Predictions of a model fitted to DFT for known or invented materials (not calculations):

Calculations on Al4Ir2NiY (C2/m, #12) with ML-DFT-r2SCAN yield a plasma frequency of 4.24 eV.
Calculations on CuIn2NbCa4 (Pmc2_1, #26) with ML-DFT-r2SCAN yield a plasma frequency of 2.10 eV.
With ML-DFT-r2SCAN, we obtain for PtPdIrMg3Y3 (P-62m, #189) a plasma frequency of 3.24 eV.
Calculations on RhMg2Si2 (Pn-3m, #224) with ML-r2SCAN, from the Fermi surface yield a mean plasma frequency of 4.05 eV.
With ML-DFT-r2SCAN, we obtain for CuPd2Hf (Pmmn, #59) a plasma frequency of 4.81 eV.
With ML-r2SCAN, from the Fermi surface, we obtain for MgSc3Zn11Pd9 (Cmcm) a mean plasma frequency of 3.89 eV.
Calculations on Ba4LaCo12Ge3B5 (I-4m2) with ML-DFT-r2SCAN yield a plasma frequency of 1.93 eV.
Calculations on Sn8In4Sc3Mg (P1, #1) with ML-DFT-r2SCAN yield a plasma frequency of 4.20 eV.
Calculations on ordered Ta0.5Nb2.5Mo2 (P4/mmm, #123) with ML-DFT-r2SCAN yield a plasma frequency of 7.01 eV.
With ML-r2SCAN+U, we obtain for TaNiCd2O6 (P2_1/m, #11) a plasma frequency of 1.14 eV.
Calculations on Al2ZrYBaGe2 (I-4m2, #119) with ML-DFT-r2SCAN yield a plasma frequency of 2.74 eV.
Calculations on Ni4YCaP4 (P4/mmm, #123) with ML-DFT-r2SCAN yield a plasma frequency of 4.14 eV.
Calculations on Ga2Ir2ScTh (P-3m1, #164) with ML-DFT-r2SCAN yield a plasma frequency of 4.65 eV.
With ML-DFT-r2SCAN, we obtain for Al3Sr5 (P4/mmm, #123) a plasma frequency of 2.85 eV.
Calculations on Ru4TiY3 (P4/mmm, #123) with ML-DFT-r2SCAN yield a plasma frequency of 5.86 eV.
Calculations on Pd15Zr9Lu6C5 (P-6c2, #188) with ML-DFT-r2SCAN yield a plasma frequency of 2.06 eV.
Calculations on Al3Co2Ti3 (P-62m, #189) with ML-DFT-r2SCAN yield a plasma frequency of 2.85 eV.
Calculations on TiSi9HgIr3Pd9 (P4/mmm, #123) with ML-DFT-r2SCAN yield a plasma frequency of 3.77 eV.
With ML-DFT-r2SCAN, we obtain for AgCuGa6Ca4 (Pmn2_1, #31) a plasma frequency of 3.41 eV.
With ML-DFT-r2SCAN, we obtain for ZnAg2Pd3 (P4/mmm, #123) a plasma frequency of 6.31 eV.
Calculations on BaSi6 (Im-3m) with an ML model of the bands' velocities (r2SCAN, with PBEsol's spin-orbit correction) yield a plasma energy in r2SCAN of 4.16 eV.
Calculations on Ga7AuY2 (P4mm, #99) with ML-DFT-r2SCAN yield a plasma frequency of 3.59 eV.
Calculations on Zn3TiSc12 (C2/c, #15) with ML-DFT-r2SCAN yield a plasma frequency of 1.26 eV.
With ML-DFT-r2SCAN, we obtain for Ti5Ga2Fe (I4/mmm) a plasma frequency of 2.66 eV.